| Crystal | Symmetry | Functional | E_form [eV per atom] |
|---|---|---|---|
| ordered DyTlSe₀.₂₅S₁.₇₅ | R-3m | ML-r²SCAN | -1.71 |